| formula | space group | system | theory | remark | ionization potential [eV] |
|---|---|---|---|---|---|
| Br1 O3 Sn1 Tb1(001) surface | C2/m | - | ML-r2SCAN | 4f levels left out | 7.55 |
| Br4 Nb1 O1 Rb1(100) surface | C2 | - | ML-r2SCAN | - | 7.28 |
| Ag1 B1 Cd2 O4(102) surface | I-42m | - | ML-r2SCAN | - | 5.47 |
| Cl2 K2 O5(010) surface | Pmn2_1 | - | ML-r2SCAN | - | 6.14 |
| Br4 I2 K3 Y1(11-2) surface | P2_1/c | - | ML-r2SCAN | - | 6.19 |
| Rb2NdScZnTe5 | C2/c | (001) surface | ML-r2SCAN+rVV10 | 4f levels left out | 3.94 |
| Cs2Li2HfO4 | P-1 | (101) surface | ML-r2SCAN | - | 3.74 |
| CsBaH3 | Pnma | (100) surface | ML-r2SCAN | - | 4.11 |
| Na7LiSi4As6 | P-1 | (001) surface | ML-r2SCAN+rVV10 | - | 3.40 |
| Al1 Bi1 Ni1 S5(102) surface | P2_1 | - | ML-r2SCAN+rVV10 | - | 5.42 |
| Ba2Na2In6Sb5As3 | P-4m2 | (112) surface | ML-r2SCAN+rVV10 | - | 4.29 |
| Al2 Mg2 O5(110) surface | Pbam | - | ML-r2SCAN | - | 5.63 |
| Au2 Se2 Sr1(103) surface | I4_1/amd | - | ML-r2SCAN | - | 5.18 |
| Ba4 Cr3 O16 S1(001) surface | P2_12_12 | - | ML-r2SCAN+rVV10 | - | 6.67 |
| Co1 O4 V1(110) surface | Imma | - | ML-r2SCAN | - | 6.80 |
| Cd1 Mg1 S4 Zn2(001) surface | I-42m | - | ML-r2SCAN | - | 6.27 |
| Gd1 N3 Na2 Si1(11-1) surface | C2/m | - | ML-r2SCAN+rVV10 | - | 2.61 |
| H2 Mn1 O6 Zn4(0001) surface | P-3 | - | ML-r2SCAN+U+rVV10 | - | 4.53 |
| Ca2 Mn1 P2(001) surface | Ibam | - | ML-r2SCAN | - | 3.10 |
| Bi2Te2O5(TeO3)2 | P21/c | (001) surface | ML-r2SCAN | - | 5.63 |
| cadmium metagermanate (CdGeO3) | I4/mcm | (332) facet | ML-r2SCAN | - | 7.04 |
| ordered Ga0.5Al0.5Sb(010) surface | Pmc2_1 | - | ML-r2SCAN+rVV10 | - | 4.78 |
| Gd2 In2 Lu1 O12 Sc3(100) surface | C2 | - | ML-r2SCAN | - | 5.30 |
| In2 Se1 Te2(130) surface | Imm2 | - | ML-r2SCAN+rVV10 | - | 5.85 |